Provenance: each value below was estimated by a machine-learned model emulating the named method, and none was calculated or measured. Some random noise has been added.

The relaxed work of adhesion obtained with ML-estimated r2SCAN for the Bi(0001)/Ti-ended Ti2AlN(0001) (211 MAX structure) stack with 6.5 Mg atoms per square nanometre between the layers (remark: not checked against measurements) is 1.69 J/m2.
Density functional theory with ML-estimated r2SCAN puts the interfacial work of separation for the interface between TiN(001) and MnP-type PtSi(111) containing H at an areal density of 12.8 nm^-2 (remark: not checked against measurements) at 0.1 J/m².
The predicted relaxed separation work for Pt(111) on Ni2B(101) (CuAl2 structure) with 12.6 H atoms per square nanometre between them (remark: this method has passed no lab check, and failed one on pairs that react), using ML-estimated r2SCAN+rVV10, is 2.9 J/m².
For reference, the ML-estimated r2SCAN work of separation (relaxed separated slabs minus the joined interface, per unit area, with the impurity on its preferred side) for Sn(100)/Al-ended V2AlC(0001) (211 MAX structure) with B at a dose of 3.5e14 cm^-2 between film and substrate (remark: not checked against measurements) is 1.16 J/m².
We consider the Tl(0001)/BaWO4(001) (scheelite structure) boundary decorated with 10.3 atoms of Cl per square nanometre (remark: this method failed a lab check: a work of adhesion's change between two substrates), for which the ML-estimated r2SCAN+rVV10 film-substrate work of separation (including relaxation, with the impurity remaining on the surface where it is more stable) is 0.4 J/m².
If ML-estimated r2SCAN is used for a film of Cr(110) on CrB-type YSi(111) with 0.56 ML of O at the interface (remark: not checked against measurements), the resulting film-substrate work of separation (including relaxation, with the impurity remaining on the surface where it is more stable) is 1.99 J/m².
Note on an interface holding 1.36 ML of B between In(101) and Ti5Si3(10-10) (Mn5Si3 structure) (remark: not checked against measurements): relaxed separation work (lower of the values for leaving the impurity on the film or on the substrate) with ML-estimated r2SCAN is 1.2 J/m2.
The ML-estimated r2SCAN data give the relaxed work of separation for Nb(110) bonded to HfSi(210) (FeB structure) with 8.5e14 atoms/cm² of H in between (remark: not checked against measurements) as about 2.89 J/m2.
Checked the ML-estimated r2SCAN separation energy per unit area (after relaxation, impurity kept on the side that minimizes the energy) for an overlayer of Bi(0001) on YVO4(100) (zircon structure) with Al at an areal density of 12.7 nm^-2 at the buried interface (remark: not checked against measurements) and got 0.8 J/m².
Note on an interface holding S at 1/4 monolayer coverage between TiN(001) and Ti-ended 211 MAX-type Ti2AlC(0001) (remark: not checked against measurements): work of separation (relaxed, with the impurity staying on whichever surface gives the lower energy) with ML-estimated r2SCAN is about 0.5 J/m².
The table lists the ML-estimated r2SCAN+rVV10 interfacial work of separation (both surfaces relaxed, impurity retained by the one that binds it more strongly) for an overlayer of W(110) on TaN(001) (rock salt structure) with Mn at a dose of 1.0e15 cm^-2 at the buried interface (remark: this method has passed no lab check, and failed one on pairs that react) as 4.55 J/m2.
System: Cr(110)/TaN-ended TaN(11-21) (ε-TaN structure) with 1/4 ML of Al between film and substrate (remark: this method has passed no lab check, and failed one on pairs that react); functional: ML-estimated r2SCAN+rVV10; impurity-modified work of separation: 3.4 J/m².
As for Ag(111) in contact with ζ-Fe2N-type W2C(101) across an interface containing 7.1e14 Mn atoms per square centimetre (remark: not checked against measurements), the relaxed separation work with ML-estimated r2SCAN comes out at 2.3 J/m2.
